YGe3(001)/vanadium pentoxide (001) stack / ML-r²SCAN+rVV10 (remark: this method failed a lab check) / separation work: 2.1 J/m2
tantalum(110)/Zn3Mo2O9(001) stack / ML-r²SCAN+rVV10 (remark: this method failed a lab check) / separation work: 3.0 J/m2
tantalum(100)/cubic zinc sulfide (110) stack, fit 2 / ML-r²SCAN+rVV10 (remark: this method failed a lab check) / separation work: 2.5 J/m2
zinc orthostannate (100) [spinel (110)]/hafnium carbide (100) stack / ML-r²SCAN+rVV10 (remark: this method failed a lab check) / separation work: 2.0 J/m2
strontium(0001)/InGaAs2(001) [zincblende (100)] stack / ML-r²SCAN+rVV10 (remark: this method failed a lab check) / separation work: 1.9 J/m2
barium zinc oxysulfide (010)/CaPdF6(10-11) stack / ML-r²SCAN+rVV10 (remark: this method failed a lab check) / separation work: 0.9 J/m2
LuPd(111)/gallium arsenide (111)B stack, fit 3 / ML-r²SCAN+rVV10 (remark: this method failed a lab check) / separation work: 2.6 J/m2
rhombohedral gallium oxide (0001)/cubic cadmium sulfide (100) stack / ML-r²SCAN+rVV10 (remark: this method failed a lab check) / separation work: 1.1 J/m2
P-6m2 TaN(10-10) on Pnma ZrPtGe(001) / ML-r²SCAN+rVV10 (remark: this method failed a lab check) / separation work: 2.4 J/m2
potassium chloride (110)/potassium arsenide (0001) stack / ML-r²SCAN+rVV10 (remark: this method failed a lab check) / separation work: 0.3 J/m2
titanium disilicide (001) [Fddd]/zinc silicon nitride (120) stack / ML-r²SCAN+rVV10 (remark: this method failed a lab check) / separation work: 2.5 J/m2
tetragonal molybdenum dioxide (100)/zinc tungstate (010) stack / ML-r²SCAN+rVV10 (remark: this method failed a lab check) / separation work: 0.6 J/m2
scandium monosilicide (001)/sodium(110) stack, fit 4 / ML-r²SCAN+rVV10 (remark: this method failed a lab check) / separation work: 0.9 J/m2
hexagonal yttrium disilicide (10-10)/tin monoxide (001) stack / ML-r²SCAN+rVV10 (remark: this method failed a lab check) / separation work: 0.5 J/m2
tetragonal yttrium disilicide (103)/barium fluoride (111) stack / ML-r²SCAN+rVV10 (remark: this method failed a lab check) / separation work: 0.6 J/m2
sodium(110)/manganese dioxide (100) stack / ML-r²SCAN+rVV10 (remark: this method failed a lab check) / separation work: 2.5 J/m2